A fitted model's guesses (not simulated directly).

With ML-DFT-r2SCAN, we obtain for In$_4$Ir$_4$Mg$_5$ (space group I4/m, No. 87) a ρλ along the most favorable axis of 16.7 ×10⁻¹⁶ Ω m².

Calculations on KV2(P2O7)2 (space group P-1) with ML-r2SCAN+U yield a spin polarization at the Fermi level of 100 %.

With ML-DFT-r2SCAN, we obtain for Hf$_3$Si$_2$ (space group P4/mbm, No. 127) a stiffness matrix element C$_{66}$ of 92.6 GPa.

With ML-DFT-r2SCAN, we obtain for La2Ga5 (space group I4/mmm) an abs. cross section per particle volume (small sphere in water, 400–700 nm) of 12.3 μm²/μm³.

With ML-r2SCAN+rVV10, we obtain for Ba3Ta2Se3O4 (space group P63) a minimum lattice contribution to the thermal conductivity of 0.490 W m-1 K-1.

Calculations on Pnma molybdenum trioxide (100) on a Fm-3m thorium mononitride (100) substrate with ML-r2SCAN+rVV10 yield a minimum atom–atom distance between film and substrate of 2.25 angstrom.

With ML-r2SCAN+rVV10 with HSE06 band edges, we obtain for R-3m Ba$_2$PCl(0001) on P4$_2$/nmc zirconia(101) an E$_c$(Ba$_2$PCl) - E$_c$(ZrO$_2$) of -0.23 eV.

With ML-r2SCAN+U+rVV10 shifted to the HSE06 gap, we obtain for FeK$_2$Br$_5$ (space group Imm2, No. 44) a long-wavelength birefringence of 0.0262.

With ML-DFT-r2SCAN, we obtain for MgPd$_6$Ta$_2$ (space group P3m1, No. 156) a first (lowest) plasmon energy of 10.7 eV.

With ML-DFT-r2SCAN, we obtain for Sr2Ag3Pd4Al (space group P-4m2) an interband contribution to ε$_2$ at 0.5 eV of 70.

With ML-r2SCAN+rVV10 shifted to the HSE06 gap, we obtain for B$_5$H$_4$BrClCuN (space group P2$_1$/c, No. 14) an α at 589 nm (direct transitions only) of 0.0 per μm.

Calculations on LaCa$_4$Ba$_6$SiH$_{19}$ (space group P3m1, No. 156) with ML-DFT-r2SCAN yield a frequency of the highest polar LO mode of 1268 cm⁻¹.

With ML-DFT-HSE06, we obtain for GaTiCN (space group P3m1) a magnetic moment per atom of 0.000 μB per atom.

Calculations on CaBe3O4 (space group I-42m) with ML-DFT-r2SCAN yield a ν of the strongest IR band of 706 cm⁻¹.

With ML-r2SCAN+rVV10, we obtain for Y$_2$SbSe (space group R-3m, No. 166) an E$_{coh}$ with spin-orbit coupling of 5.22 eV/atom.

With ML-DFT-r2SCAN, we obtain for Y$_3$Fe$_8$Co$_{10}$Ge$_2$Rh (space group Cmce, No. 64) a stiffness matrix element C$_{11}$ of 247 GPa.